Machine-learning estimates, not calculations

[ML-r2SCAN+rVV10] cubic ScSe(100) on top of rhombohedral CaCN2(01-12) (remark: this method failed a lab check: work of separation): work of interfacial separation = 0.77 J/m^2
[ML-r2SCAN+rVV10] rhombohedral Y2C(0001) on top of tetragonal Ta2Ni(110): work of interfacial separation = 3.04 J/m^2